Approximate values: calculated results with some random noise added.

For the migration barrier (along [0 1 0]) of Nb migration by the vacancy mechanism in NiSi (Pnma, orthorhombic, on Ni's site, paired with a vacancy of Ni), approximate r²SCAN yields about 1.9 eV.
According to approximate HSE06, the binding energy (positive if they attract) (Fermi level at the host's own trapped hole's level) for nitrogen at the oxygen position neighboring silicon at the hafnium position in monoclinic HZO (Pc, monoclinic, modeled as an ordered alloy) (remark: N_O–Si_Hf(+7) may not be converged; the host may rearrange around N_O(+7); N_O(+7) may not be converged) equals 3.03 eV.
Applied to boron at the silicon position neighboring a silicon antisite on the hafnium site in zircon-type hafnium silicate (remark: the host may rearrange around B_Si–Si_Hf(+2)), approximate HSE06 gives the metastable transition level below conduction band (+2/+1) as about 6.2 eV.
Modelling magnesium at the aluminum position neighboring a missing oxygen atom in α-alumina with approximate PBE0, one finds that the binding energy (positive if they attract) (Mg_Al(-1) + v_O(0) → Mg_Al–v_O(-1)) is about 0.1 eV.
[approximate r²SCAN] The vacancy formation energy for Pt migration by the vacancy mechanism in Ir (Fm-3m, fcc, on Ir's site, paired with a vacancy of Ir) is 1.57 eV.
In approximate r²SCAN+rVV10 with HSE06 band edges, the hole barrier associated with the cubic SmRh (100)/cubic ScN (100) contact (remark: this method failed a lab check: a barrier's change between two metals on one substrate; 4f levels left out) is about 0.7 eV.
In the approximate r²SCAN description of Si in Co at 700 K, the free energy of segregation to grain boundaries is about -0.4 eV.
Approximate r²SCAN predicts the lowest energy found relative to the nearest pair (charge +1, 4.81 Å apart) for fluorine at the oxygen position neighboring hafnium at the zirconium position in monoclinic zirconia (P2₁/c, monoclinic) to be about 0.17 eV.
Approximate PBE0 puts the transition level above valence band (-1/-2) for titanium at the aluminum position neighboring zirconium at the aluminum position in alpha-alumina (R3̄c, rhombohedral) at about 7.88 eV.
Approximate HSE06 predicts the binding energy (positive if they attract) (Cd_Ga(+1) + P_N(+1) + 2 h⁺ → Cd_Ga–P_N(+4)) for cadmium at the gallium position neighboring phosphorus at the nitrogen position in wurtzite gallium nitride (remark: Cd_Ga–P_N(+4) can rearrange into a lower defect; Cd_Ga–P_N(+4) may not be converged; Cd_Ga–P_N can rearrange into a lower defect) to be about 2.88 eV.
Approximate r²SCAN predicts the unrelaxed work of separation for crystalline TiC on amorphous Al2O3 with 2 O/nm² between them (remark: a learned potential made the glass) to be about 3.75 J/m².
We report the approximate HSE06 metastable transition level below conduction band (0/-1) for sulfur at the oxygen position neighboring a hydrogen interstitial defect in low quartz (silica) as about 3.72 eV.
At the approximate PBE0 level, the binding energy (positive if they attract) (C_O(-2) + W_Hf(0) → C_O–W_Hf(-2)) for carbon at the oxygen position neighboring tungsten at the hafnium position in monoclinic HZO (Pc, monoclinic, modeled as an ordered alloy) is 0.8 eV.
Result for Ag migration by the interstitial mechanism in SnO2 (P42/mnm, rutile, charge +1), approximate r²SCAN level, migration barrier (along [0 0 1]): about 0.08 eV.
